Predictions of a model fitted to DFT for real and hypothetical materials:

Task: estimate the ML-r2SCAN+rVV10 with HSE06 band edges result for the Cmce FeSi2(110)/Fm-3m HfO2(111) interface.
Answer: valence-band edge of the film above that of the substrate 3.37 eV

Task: estimate the ML-r2SCAN with HSE06's shift result for melt-quenched amorphous Ge46Sb16Si4S34 (remark: a learned potential made the glass; this method failed a lab check).
Answer: estimated Eg (Tauc) 0.53 eV

Task: estimate the ML-r2SCAN with HSE06's shift result for melt-quenched amorphous Zr0.94Hf0.06O1.381N0.413 (remark: a learned potential made the glass; this method failed a lab check).
Answer: estimated Eg (Tauc) 3.53 eV

Task: estimate the ML-r2SCAN+rVV10 result for C2I2F4 (space group #14).
Answer: electron effective mass 3.9 m_0

Q: What does ML-r2SCAN+rVV10 give for melt-quenched amorphous Zr0.88Ba0.12O1.367N0.342 (remark: a learned potential made the glass)?
A: The E-modulus is 121 GPa.

Q: What does ML-r2SCAN+rVV10 give for a (01-18) slab of Y5Si2Te2 (space group #166)?
A: The surface energy σ is 0.87 J/m^2.

Task: estimate the ML-r2SCAN+rVV10 result for the P-3m1 ZrTe2(0001)/Pnma Sb2Se3(100) interface (remark: this method failed a lab check).
Answer: work of separation per unit area 0.23 J/m^2

Q: What does ML-r²SCAN give for Be3Ni2Na (space group #5)?
A: The bulk modulus B0 is 74 GPa.

Q: What does ML-r2SCAN, quasi-harmonic to first order give for Ga4Al3Ti6Ta12C10 (space group #10)?
A: The direction-averaged linear expansion coefficient αL(300 K) computed with the r2SCAN functional is 6.3 10⁻⁶/K.

Q: What does ML-HSE give for melt-quenched amorphous Ge29As3Te68 (remark: a learned potential made the glass)?
A: The estimated E_gap (excl. tail states) is 1.23 eV.

Task: estimate the ML-r²SCAN result for NiGaCa (space group #2).
Answer: bulk modulus B0 65 GPa

Q: What does ML-HSE give for Dy_Cd in SnCdCu2Se2S2 (space group #42) (remark: further charges may be stable; 4f levels left out)?
A: The (+1/0) defect level above the top of the valence band is 0.85 eV.

Q: What does ML-HSE give for amorphous Zn61Er18Nb17Si4 oxide (remark: a learned potential made the glass)?
A: The estimated electronic gap counting tail states is 4.21 eV.

Task: estimate the ML-HSE result for K3AsO4 (space group #62).
Answer: high-frequency dielectric constant ε∞ 2.40

Task: estimate the ML-r²SCAN result for amorphous Ta52Si27La21 oxynitride with 40% N (remark: a learned potential made the glass).
Answer: formation energy per atom -2.30 eV atom⁻¹

Task: estimate the ML-r2SCAN, with HSE06's ε∞ result for RaYbPaZnO6 (space group Cm).
Answer: εs 20.2